All values below are estimates from a machine-learned model of what the named method would give, not calculations or measurements. Some random noise has been added.

Method: ML-r2SCAN+rVV10; property: work of separation; structure: the NiAl(110)/FeSi-type CoSi(001) boundary decorated with 7.8 atoms/nm² of Cl (remark: this method has passed no lab check, and failed one on pairs that react); value: 0.7 J/m².
Turning to the CuAu(101)/FeB-type TiSi(210) boundary decorated with 8.9 atoms/nm² of B (remark: not checked against measurements), the ML-r2SCAN work of separation amounts to 1.92 J/m2.
ML-HSE06 defect-pair binding energy (all species neutral, positive for attraction) for a vacancy left by a missing Ge atom directly beside an extra Cu atom between lattice sites in SiGe: 2.9 eV.
For the nearest-neighbour configuration of Zr at an interstitial site and Li on the Si sublattice in Si (Fd-3m), we find the ML-HSE06 complex binding energy (sum of the two neutral formation energies minus that of the neutral pair) to be about 3.1 eV.
[ML-r2SCAN] The film-substrate work of separation (including relaxation, with the impurity remaining on the surface where it is more stable) for A-type sesquioxide-type La2O3(0001) coated with Pt(111), with 6.4e14 O atoms per square centimetre at the boundary (remark: not checked against measurements) is 1.2 J/m2.
The relaxed separation work (lower of the values for leaving the impurity on the film or on the substrate) for Ag(001) on W2C(111) (ζ-Fe2N structure) with N at 0.25 monolayer coverage trapped beneath the film (remark: not checked against measurements), according to ML-r2SCAN, is 1.22 J/m2.
The ML-HSE06 defect binding energy (pair and separate parts all uncharged, positive means bound) for the nearest-neighbour pair of O at a site normally held by N and the Fe interstitial in GaN (P63mc) is 0.77 eV.
The ML-r2SCAN data give the interface segregation energy (referenced to the dopant inside the semiconductor, negative if the best interface site attracts it) for an interface between amorphous Dy2O3 and SiGe(001) containing one Te atom in place of a host Si atom (remark: an idealized interface; a learned potential made the glass) as about -1.7 eV.
Question: For spinel-type MgAl2O4(001) covered first with 10.7 Cr atoms per square nanometre and then with Ag(111) (remark: this method failed a lab check: a work of adhesion's change between two substrates), what is the interfacial work of separation (both surfaces relaxed, impurity retained by the one that binds it more strongly) in ML-r2SCAN+rVV10? Answer: about 1.1 J/m2.
ML-r2SCAN+rVV10 | Al(111) in contact with wurtzite-type AlN(10-10) across an interface containing 0.44 ML of Zr (remark: this method failed its lab check) | impurity-modified work of separation | about 2.9 J/m2
If you need the cluster binding energy (isolated neutral vacancy and dopants minus the neutral cluster) for the vacancy-dopant cluster Sb3SV in silicon, ML-HSE06 gives about 7.4 eV.
Density functional theory with ML-HSE06 puts the neutral-pair binding energy (positive when the pair is more stable than its separate neutral parts) for one Ni atom in an interstitial position with Pd on the Si sublattice as its nearest neighbour in silicon at 2.0 eV.
With ML-HSE06, the pairwise binding energy for the 1NN complex of Ru on the Si sublattice with a single W atom replacing Si in SiGe (remark: all defects neutral) is 0.7 eV.
